Estimated by a model fitted to DFT

Compound	Symmetry	System	Method	Remark	Result
rock-salt magnesium oxide	-	Ga(Mg)–Sn(Mg) pair	ML-estimated HSE06	shallow levels aren't counted	transition level below conduction band (+3/+1) 2.46 eV
w-aluminum nitride	-	C(Al)–O(i) pair	estimated HSE06	shallow levels aren't counted	transition level below conduction band (+2/+1) 5.41 eV
monoclinic HfO2	P21/c	W on Hf's site next to interstitial Cu	ML-predicted HSE06	shallow levels aren't counted	transition level below conduction band (+3/+2) 3.1 eV
wurtzite gallium nitride	-	B(Ga)–Co(i) pair	ML-estimated HSE06	shallow levels aren't counted	transition level below conduction band (+3/+2) 2.65 eV